{"formula": "a-HfSiO4/crystalline WZrN2 interface, with 7 O/nm² at the interface", "xc": "ML-r2SCAN", "remark": "a learned potential made the glass; this method failed a lab check", "effective work function [eV]": 4.89}
{"formula": "a-HfSiO4/crystalline Ir interface", "xc": "ML-r2SCAN", "remark": "a learned potential made the glass; this method failed a lab check", "effective work function [eV]": 5.41}
{"formula": "NiTa on amorphous ZrO2 with 7 O/nm² between them", "xc": "ML-r2SCAN", "remark": "a learned potential made the glass; this method failed a lab check", "effective work function [eV]": 4.12}
{"formula": "a-HfO2/NiIr interface", "xc": "ML-r2SCAN", "remark": "a learned potential made the glass; this method failed a lab check", "effective work function [eV]": 4.55}
{"formula": "SnSi on amorphous ZrO2", "xc": "ML-r2SCAN", "remark": "a learned potential made the glass; this method failed a lab check", "effective work function [eV]": 3.99}
{"formula": "Ti on amorphous SiO2", "xc": "ML-r2SCAN", "remark": "a learned potential made the glass; this method failed a lab check", "effective work function [eV]": 3.75}
{"formula": "a-ZrO2/crystalline W3YN4 interface, with 2 O/nm² at the interface", "xc": "ML-r2SCAN", "remark": "a learned potential made the glass; this method failed a lab check", "effective work function [eV]": 3.77}
{"formula": "a-SiO2/Nb3Sc interface", "xc": "ML-r2SCAN", "remark": "a learned potential made the glass; this method failed a lab check", "effective work function [eV]": 3.55}
{"formula": "a-HfO2/Mn3Al interface", "xc": "ML-r2SCAN", "remark": "a learned potential made the glass; this method failed a lab check", "effective work function [eV]": 3.74}
{"formula": "a-Al2O3/Ti3Zn interface, with 7 O/nm² at the interface", "xc": "ML-r2SCAN", "remark": "a learned potential made the glass; this method failed a lab check", "effective work function [eV]": 3.81}
{"formula": "a-HfSiO4/CaCd interface", "xc": "ML-r2SCAN", "remark": "a learned potential made the glass; this method failed a lab check", "effective work function [eV]": 3.68}
{"formula": "Nb3Ta on amorphous Al2O3 with 7 O/nm² between them", "xc": "ML-r2SCAN", "remark": "a learned potential made the glass; this method failed a lab check", "effective work function [eV]": 4.36}
{"formula": "a-ZrO2/crystalline Zr3HfN4 interface, with 2 O/nm² at the interface", "xc": "ML-r2SCAN", "remark": "a learned potential made the glass; this method failed a lab check", "effective work function [eV]": 3.57}
{"formula": "a-HfO2/TcNi interface", "xc": "ML-r2SCAN", "remark": "a learned potential made the glass; this method failed a lab check", "effective work function [eV]": 4.27}
{"formula": "a-Al2O3/V3Ag interface", "xc": "ML-r2SCAN", "remark": "a learned potential made the glass; this method failed a lab check", "effective work function [eV]": 3.89}
{"formula": "Ru3Ti on amorphous HfO2", "xc": "ML-r2SCAN", "remark": "a learned potential made the glass; this method failed a lab check", "effective work function [eV]": 4.16}
{"formula": "a-SiO2/Lu3Al interface", "xc": "ML-r2SCAN", "remark": "a learned potential made the glass; this method failed a lab check", "effective work function [eV]": 3.39}
{"formula": "a-HfO2/PtHf interface", "xc": "ML-r2SCAN", "remark": "a learned potential made the glass; this method failed a lab check", "effective work function [eV]": 3.63}
{"formula": "a-SiO2/Zn3Mo interface", "xc": "ML-r2SCAN", "remark": "a learned potential made the glass; this method failed a lab check", "effective work function [eV]": 3.98}
{"formula": "a-HfO2/crystalline NbYC2 interface", "xc": "ML-r2SCAN", "remark": "a learned potential made the glass; this method failed a lab check", "effective work function [eV]": 3.91}
{"formula": "TaPt on amorphous HfO2", "xc": "ML-r2SCAN", "remark": "a learned potential made the glass; this method failed a lab check", "effective work function [eV]": 4.03}
{"formula": "Ga3Ag on amorphous ZrO2 with 7 O/nm² between them", "xc": "ML-r2SCAN", "remark": "a learned potential made the glass; this method failed a lab check", "effective work function [eV]": 4.52}
{"formula": "a-Al2O3/AgHf interface", "xc": "ML-r2SCAN", "remark": "a learned potential made the glass; this method failed a lab check", "effective work function [eV]": 3.78}
{"formula": "Ta3Y on amorphous SiO2", "xc": "ML-r2SCAN", "remark": "a learned potential made the glass; this method failed a lab check", "effective work function [eV]": 3.32}